Machine-learning estimates, not calculations

We ran ML-estimated HSE06 on substitutional germanium on the zirconium site neighboring substitutional yttrium on the zirconium site in HfO4Zr in Pc (chemically ordered alloy) (remark: shallow levels aren't counted) and found that its acceptor level (0/1-) below Ec is 4.7 eV.
When substitutional barium on the zirconium site neighboring substitutional indium on the zirconium site in baddeleyite (O2Zr) is calculated with ML-HSE06, the association energy (neutral defects, positive means attraction) is 1.06 eV.
When molybdenum hopping between interstitial positions in rutile O2Sn (2+ charge state) is calculated with estimated HSE06, the migration barrier is 1.5 eV.
When an interstitial fluorine atom neighboring an interstitial nitrogen atom in Ge is calculated with ML-HSE06, the association energy (F_i′ + N_i^{•} → (F_i-N_i)^{×}, positive means attraction) is 1.32 eV.
We ran ML-estimated HSE06 on substitutional gallium on the silicon site neighboring substitutional iodine on the oxygen site in sinoite (N2OSi2) and found that its association energy (neutral defects, positive means attraction) is 5.78 eV.
We ran estimated r2SCAN on Ta migration by the vacancy mechanism in TiN in Fm-3m (rock-salt, on N's site, paired with a vacancy of N) and found that its migration barrier is 3.86 eV.
When substitutional phosphorus on the carbon site neighboring substitutional vanadium on the carbon site in 4H-CSi in P6_3mc is calculated with ML-predicted HSE06, the association energy (P_C^{•} + vanadium_C′ → (P_C-vanadium_C)^{×}, positive means attraction) is 0.46 eV.
We ran ML-estimated HSE06 on substitutional sodium on the molybdenum site neighboring substitutional rhenium on the molybdenum site in molybdenite (MoS2) in P6_3/mmc (remark: shallow levels aren't counted) and found that its double acceptor level (1-/2-) above Ev is 0.66 eV.
When substitutional strontium on the lanthanum site neighboring an interstitial lithium atom in hexagonal La2O3 is calculated with ML-HSE06 (remark: shallow levels aren't counted), the donor level (1+/0) below Ec is 4.85 eV.
We ran surrogate HSE06 on substitutional boron on the silicon site neighboring substitutional hafnium on the silicon site in quartz (O2Si) in P3_221 and found that its association energy (Fermi energy at mid-gap, positive means attraction) is 0.31 eV.
When a vacancy of Ga next to interstitial Li in wurtzite GaN in P63mc is calculated with ML-predicted HSE06, the association energy (Vac_Ga′′′ + Li_i^{•} → (Vac_Ga-Li_i)′′, positive means attraction) is 3.37 eV.
When substitutional beryllium on the boron site neighboring an interstitial chromium atom in h-BN in P6_3/mmc is calculated with ML-estimated HSE06, the association energy (neutral defects, positive means attraction) is 5.21 eV.